These calculated values have been blurred a little, so none is exact

Crystal & Symmetry & System & Functional & Remark & Result \\
\hline
low quartz (silica) & - & Al-for-Si substitution neighboring an Al-for-Si substitution & approximate HSE06 & - & binding energy E$_b$ (> 0 is attractive) for $\mathrm{Al_{Si}}$′ + $\mathrm{Al_{Si}}^{×}$ -> ($\mathrm{Al_{Si}}$–$\mathrm{Al_{Si}}$)′ 0.48 eV \\
monoclinic hafnium oxide & P2$_1$/c, #14 & Si-for-Hf substitution neighboring interstitial N & approximate HSE06 & N_i can rearrange into a lower defect & binding energy E$_b$ (> 0 is attractive) for $\mathrm{Si_{Hf}}^{×}$ + $\mathrm{N_{i}}^{••}$ -> ($\mathrm{Si_{Hf}}$–$\mathrm{N_{i}}$)$^{••}$ 2.35 eV \\
wurtzite aluminum nitride & - & Ca-for-Al substitution neighboring a Zr-for-Al substitution & approximate HSE06 & - & binding energy E$_b$ (> 0 is attractive) for $\mathrm{Ca_{Al}}$′ + $\mathrm{Zr_{Al}}^{•}$ -> ($\mathrm{Ca_{Al}}$–$\mathrm{Zr_{Al}}$)$^{×}$ 0.7 eV \\
zircon (ZrSiO$_4$) & - & N-for-O substitution neighboring a P-for-Si substitution & approximate HSE06 & N_O–P_Si(+6) may not be converged; N_O(+5) can rearrange into a lower defect; N_O(+5) may not be converged; the host may rearrange around N_O(+5) & binding energy E$_b$ (> 0 is attractive) for $\mathrm{N_{O}}^{•••••}$ + $\mathrm{P_{Si}}^{•}$ -> ($\mathrm{N_{O}}$–$\mathrm{P_{Si}}$)$^{••••••}$ -2.46 eV \\
tetragonal rutile tin dioxide & - & F-for-O substitution neighboring a Sb-for-Sn substitution & approximate HSE06 & - & binding energy E$_b$ (> 0 is attractive) for neutral pair from neutral constituents -0.89 eV \\